# A fitted model's guesses for real and hypothetical materials

Compound, Symmetry, Case, Functional, Remark, Result
ZrSr12C9O26 (031) surface, No. 43, -, ML-r2SCAN meta-GGA, -, VBM depth below vacuum 3.54 eV
FeBa2SbO6, No. 225, "K_Ba, growth conditions giving the lowest defect formation energy", ML-r2SCAN with HSE06 band edges, further charges may be stable, defect formation energy at mid-gap 0.42 eV
Si0.75Zr0.18P0.07O0.72N0.88 glass, -, -, ML-r2SCAN+rVV10, a learned potential made the glass, volumetric mass density 3.32 g/cm³
AgNa5Ge2S7, No. 15, -, ML-r2SCAN meta-GGA, -, rigidity modulus 13.9 GPa
NbPd3 on an InGaAs2(110) substrate, -, -, ML-r2SCAN meta-GGA, -, interface energy 0.48 J/m²
cobalt titanate (CoTiO3), No. 9, -, ML-r2SCAN+U, -, m_h* 10.9 m0
amorphous Y60Se30Te10, -, -, ML-r2SCAN+rVV10, a learned potential made the glass, Young's modulus E 58 GPa
Cu, Fm-3m, dilute Rh solute, ML-r2SCAN meta-GGA, -, solution energy referenced to the solute's elemental chemical potential 0.00 eV
Mg3Mn5Be2Sb5 (magnesium manganese beryllium antimonide), No. 160, -, ML-DFT (PBEsol), -, electrical resistivity at 300 K 92 μΩ·cm
Ag2TaIr4Si3 (silver tantalum iridium silicide), No. 115, -, ML-r2SCAN meta-GGA, -, rigidity modulus 64 GPa
Hg in Ag at 800 K, -, -, ML-r2SCAN meta-GGA, -, grain boundary segregation free energy -0.13 eV
Sr3CrO6 (strontium chromium oxide), No. 193, "(11-22) face, from the bulk band edges", ML-HSE06 hybrid DFT, -, VBM depth below vacuum 5.39 eV
Nb2C(011) contact on cubic CdS(100), -, -, ML-r2SCAN+rVV10 with HSE06 band edges, this method failed a lab check, n-SBH 0.34 eV
amorphous Ga51Sn25Zn24 oxide, -, -, ML-r2SCAN+rVV10, a learned potential made the glass, energy of formation -1.85 eV atom⁻¹
TiHfSb2O, No. 139, -, ML-r2SCAN meta-GGA, -, rigidity modulus 32.8 GPa
"interface of In0.125Ga0.875As0.625Sb0.375 with Al0.9375Ga0.0625As0.5625P0.4375, pseudomorphic on InP(001)", -, -, ML-HSE06 with spin–orbit coupling, this method failed a lab check, valence band discontinuity ΔE_v (positive if higher in In0.125Ga0.875As0.625Sb0.375) 0.82 eV